Learned estimates of DFT results for known or invented materials.

With ML-r2SCAN, we obtain for tetragonal Na₂WGeO₆ (P4₂/m, No. 84) a sum of IR intensities of 7241 km/mol.
Calculations on triclinic KRbV₂FeAgO₈ (P1̄, No. 2) with ML-r2SCAN+U and HSE06 yield a sum of IR intensities of 10782 km/mol.
With ML-r2SCAN+U and HSE06, we obtain for tetragonal Ba₃Ta₂V₉O₂₉ (P4bm, No. 100) a sum of IR intensities of 40846 km/mol.
With ML-r2SCAN, we obtain for rhombohedral GdCu₂AsO₆ (R3, No. 146) a sum of IR intensities of 7086 km/mol.
With ML-r2SCAN, we obtain for tetragonal Ga₂SeS₂ (I4₁md, No. 109) a sum of IR intensities of 1315 km/mol.
With ML-r2SCAN+rVV10 and r2SCAN, we obtain for triclinic AlSe₂ (P1̄, No. 2) a sum of IR intensities of 792 km/mol.
With ML-r2SCAN+U and HSE06, we obtain for BaAg3(PO4)3 (Imma) a sum of IR intensities of 16403 km/mol.
With ML-r2SCAN+U and HSE06, we obtain for Sr2MnTiO6 (P21/c) a sum of IR intensities of 19760 km/mol.
With ML-r2SCAN+rVV10 and r2SCAN, we obtain for BiSb7Se12 (C2/m) a sum of IR intensities of 12803 km/mol.
With ML-r2SCAN, we obtain for monoclinic Be₂Ge₂As₃P (C2, No. 5) a sum of IR intensities of 1407 km/mol.
With ML-r2SCAN+rVV10 and r2SCAN, we obtain for YLaTe3 (Ama2) a sum of IR intensities of 1360 km/mol.
With ML-r2SCAN+rVV10 and r2SCAN, we obtain for tetragonal Ra₂Ca₂SbAsO (I4mm, No. 107) a sum of IR intensities of 3355 km/mol.
Calculations on orthorhombic GdC₆N₉ (Cmcm, No. 63) with ML-r2SCAN yield a sum of IR intensities of 13822 km/mol.
Calculations on Cu2MgSiSe2S2 (C2) with ML-r2SCAN yield a sum of IR intensities of 2198 km/mol.
With ML-r2SCAN, we obtain for orthorhombic rubidium cadmium fluoride (Pnma, No. 62) a sum of IR intensities of 875 km/mol.
With ML-r2SCAN, we obtain for monoclinic CoSn₃P₃ (P2₁, No. 4) a sum of IR intensities of 2732 km/mol.